Learned estimates of DFT results (not calculations)

We ran ML-r2SCAN+rVV10 with HSE06 band edges on hexagonal BeO(0001)A contacted by α-Al(111) (remark: this method failed a lab check) and found that its electron injection barrier is 4.19 eV.